Approximate values from a learned model for known or invented materials:

crystal; symmetry; method; energy of formation [eV/atom]
MgMnScO4; P43; ML-r2SCAN+U; -2.98
tetragonal LaRhGeSi2; I4mm, No. 107; ML-r²SCAN; -0.83
triclinic Ba3GaSb; P-1, No. 2; ML-r²SCAN; -0.79
Hf2B; P-6m2; ML-r²SCAN; -0.44
YScSe3; Pnma; ML-r²SCAN; -2.07
Rh2CuAl3; Cmmm; ML-r²SCAN; -0.83
orthorhombic CsMn2Cl5; Immm, No. 71; ML-r2SCAN+rVV10; -1.81
orthorhombic Pb27TiSn8Te36; Pmm2, No. 25; ML-r2SCAN+rVV10; -0.41
rhombohedral Cu2O3P10; R3m, No. 160; ML-r2SCAN+rVV10; -0.50
tetragonal Zn6InGa2; P4/mmm, No. 123; ML-r²SCAN; 0.09
trigonal Y2Mg3N4; P3m1, No. 156; ML-r²SCAN; -1.27
cubic Li9Sc2V6InO24; P4332, No. 212; ML-r²SCAN; -2.67
monoclinic Sc3Mg3Al; C2/m, No. 12; ML-r²SCAN; -0.11
orthorhombic cobalt(II) bromide; Pnnm, No. 58; ML-HSEsol; -0.75
hexagonal ZrSe; P63/mmc, No. 194; ML-r2SCAN+rVV10; -1.48
trigonal Sn2WCN2; P3m1, No. 156; ML-PBEsol; -0.11